These notes report only estimates from a machine-learned model of what the named methods would give, not calculations or measurements. Some random noise has been added.

Method: ML-predicted r²SCAN; property: interfacial dopant segregation energy; structure: an interstitial niobium atom at the boundary between Si (111) and a film of YRh (remark: an idealized interface); value: -2.3 eV.
When a single selenium atom replacing Si at the alpha-FeSi2/Si (100) interface (remark: an idealized interface) is treated with ML-predicted r²SCAN, the solute segregation energy (energy with the dopant at its preferred interface site less that with it in the semiconductor) is about -1.4 eV.
If you need the segregation energy (best interface site versus semiconductor bulk, negative values favour pile-up) for substitutional sulfur at an interface site in the HfRu/Si (100) stack (remark: an idealized interface), ML-predicted r²SCAN gives -1.91 eV.
The ML-predicted r²SCAN functional places the segregation energy for substitutional boron on the Si site at the buried interface of WNi4-covered Si (111) (remark: an idealized interface) at -0.7 eV.
We report the ML-predicted r²SCAN bulk-to-interface transfer energy (dopant energy at the best interface site minus that in the semiconductor) for an interstitial sulfur atom located at the Ge (100)/ErSi (CrB type) boundary (remark: an idealized interface) as -2.6 eV.
Estimated segregation energy (best interface site versus semiconductor bulk, negative values favour pile-up) for gallium occupying one Si site at the junction of Ni3Ge (Cu3Au type) and Si (100) (remark: an idealized interface) (ML-predicted r²SCAN): -0.96 eV.
What does ML-predicted r²SCAN give for the solute segregation energy (energy with the dopant at its preferred interface site less that with it in the semiconductor) of an interstitial silver atom located at the Si (110)/Re boundary (remark: an idealized interface)? about -1.36 eV.
For a system consisting of substitutional aluminum on the Ge site at an interface site in the ScSi/Ge (110) stack (remark: an idealized interface), the ML-predicted r²SCAN dopant segregation energy is about -0.7 eV.
Estimated interface segregation energy (lowest-energy interface site minus semiconductor bulk site) for interstitial titanium at the interface of Ge (110) with an overlayer of ScSi (CrB type) (remark: an idealized interface) (ML-predicted r²SCAN): -3.2 eV.
Note that the ML-predicted r²SCAN minimum segregation energy (interface minus semiconductor interior, at the most favourable site) for arsenic on the Ge sublattice sitting between the Nb3Au2 film and the Ge (100) surface (remark: an idealized interface) is -1.38 eV.
Q: What is the ML-predicted r²SCAN dopant segregation energy for substitutional antimony on the Si site placed at the YSb (rock salt)-on-Si (111) interface (remark: an idealized interface)? A: -2.3 eV.
If ML-predicted r²SCAN is used for the Be_Si substitutional defect where RhGe meets SiGe (110) (remark: an idealized interface), the resulting segregation energy (energy change on moving the dopant from inside the semiconductor to its most stable interface site) is -0.45 eV.
